{"compound": "TmAu(100)/TiO₂(101) (P4₂/mnm)", "method": "ML-r2SCAN+rVV10", "remark": "this method failed a lab check", "work of separation W_sep [J m⁻²]": 3.27}
{"compound": "Ir₂WO₄", "space_group": "I-4", "method": "ML-r2SCAN+rVV10", "estimated band gap [eV]": 0.00}
{"compound": "ScGaCO", "space_group": "P6₃mc", "method": "ML-r2SCAN", "ε∞ (r2SCAN)": 7.47}
{"compound": "Hf5Lu3N12", "space_group": "R-3", "system": "(0001) surface", "method": "ML-r2SCAN", "vacuum work function [eV]": 5.74}